crystal; symmetry; system; method; remark; result
PbTi0.25Ge0.75O3/LaAlO3 on LaAlO3(001); -; -; an ML model of a dielectric-dependent hybrid + SOC; this method failed a lab check; conduction band offset of LaAlO3 with respect to PbTi0.25Ge0.75O3 1.81 eV
NaIrSe2; P-3m1; (0001) surface, from the bulk band edges; ML-hybrid DFT (HSE06); -; ionization potential 2.30 eV
hexagonal V4MoS8; P63/mmc; -; ML-r2SCAN+D4, from the Fermi surface; -; mean intraband plasma frequency 0.54 eV
cubic Hf7ZrIn4Mo4; Fm-3m; -; ML-PBEsol + SOC; -; ρ(300 K) 79 μΩ cm
amorphous Ge51S10Te39; -; -; ML-r2SCAN with HSE06's shift; "a learned potential made the glass; this method failed a lab check"; estimated Tauc gap 0.39 eV
monolayer α-In2Se3 (tetrahedral In down) on Au(111); -; -; ML-r2SCAN+rVV10; -; rigid work of separation 0.51 J/m^2
NaI(110) (Fm-3m)/La2O2Se(0001) (P-3m1) junction; -; -; ML-r2SCAN+rVV10 with HSE06 band edges; -; valence band offset of NaI with respect to La2O2Se -0.98 eV
As2O3; R3m; (10-14) surface; ML-r2SCAN+rVV10; -; ionization potential 6.15 eV
Pt(001) on VC(110) (rock salt structure); -; -; ML-r2SCAN+rVV10; this method failed a lab check; interfacial cleavage energy 4.76 J/m^2
Al4O3N2; Fdd2; (100) surface; ML-DFT (r2SCAN); -; E_surf 2.09 J/m^2
monolayer WSSe (S side down)/HfSiS; -; -; ML-r2SCAN+rVV10; -; rigid work of separation 0.29 J/m^2
LaScO3/KTaO3, coherently strained to (001)-oriented BaTiO3; -; -; an ML model of a dielectric-dependent hybrid + SOC; this method failed a lab check; conduction band offset of KTaO3 with respect to LaScO3 -2.57 eV